Surrogate-model predictions

1. V3Sb(111) on top of HfRu(111): ML-r²SCAN+rVV10 W_sep 4.61 J/m²
2. F-43m ZnS(110) on P63/mmc MoTe2(0001): ML-r²SCAN+rVV10 W_sep 0.27 J/m²
3. MgO2H2(0001) on top of ZnO(10-10): ML-r²SCAN+rVV10 W_sep 0.99 J/m²
4. I41md NbP(001) on Fm-3m Rb2TeCl6(100): ML-r²SCAN+rVV10 (remark: this method failed a lab check: work of separation) W_sep 0.67 J/m²
5. Pd4Se(100) on top of ZnGeP2(100): ML-r²SCAN+rVV10 (remark: this method failed a lab check: work of separation) W_sep 3.11 J/m²
6. In(101) in contact with MgGa2O4(001): ML-r²SCAN+rVV10 (remark: this method failed a lab check: a work of adhesion's change between two substrates) W_sep 0.48 J/m²
7. P63/m Nb3S4(10-10) on P-6m2 TaN(10-10): ML-r²SCAN+rVV10 W_sep 1.61 J/m²
8. Sn(100) on top of YSb(100): ML-r²SCAN+rVV10 W_sep 0.84 J/m²
9. Hf(0001) on top of PdAs2(111): ML-r²SCAN+rVV10 W_sep 3.71 J/m²
10. Nb4AlC3(0001) on top of LiCl(100): ML-r²SCAN+rVV10 (remark: this method failed a lab check: work of separation) W_sep 0.44 J/m²
11. P6/mmm YB2(10-11) on I4/mmm Ca2ZnN2(110): ML-r²SCAN+rVV10 (remark: this method failed a lab check: work of separation) W_sep 1.89 J/m²
12. Ca(111) in contact with RuB2(110): ML-r²SCAN+rVV10 (remark: this method has passed no lab check, and failed one on pairs that react) W_sep 2.62 J/m²
13. Cu3Sn(100) on top of Mo5Si3(110): ML-r²SCAN+rVV10 W_sep 3.06 J/m²
14. ScPd3(110) on top of ZnGeAs2(110): ML-r²SCAN+rVV10 (remark: this method failed a lab check: work of separation) W_sep 2.48 J/m²
15. AuSn4(110) on top of V3B4(110): ML-r²SCAN+rVV10 W_sep 2.4 J/m²
16. ZrB2(0001) on top of fcc Co(111): ML-r²SCAN+rVV10 W_sep 5.03 J/m²